Estimates, from a fitted model

# ML-estimated band gap [electron volts]; ML-estimated modulus of compression [GPa]; ML-estimated mean atomic volume [Å³/atom]
CsNb3(TeO6)2 3.49 66 15.41
C0.3B0.7 1.74 230 7.71
Hf0.25Zr0.75CoSb 0.87 140 18.47
AsRhO 1.81 200 13.20
SbNCl4O15 5.04 16 15.31
Cs2WCl2.54O3.46 3.91 14 25.2
Li2Al2SnS6 3.22 31 21.4
Lu0.86Tb0.14VO4 3.69 140 13.02
LuNbS4 1.79 68 21.5
Sr3CO 1.14 64 22.5
LiLuO2 6.21 110 12.25
Ba2.2Zn0.8InS4Cl 3.34 45 26.0
In0.8Ga1.2O3 3.63 190 11.27
Sr1.99Ba0.01TaN3 2.62 76 17.79
KTmMgS3 (Cmcm, #63) 3.78 41 24.1
TaTe3Tl 0.06 29 30.3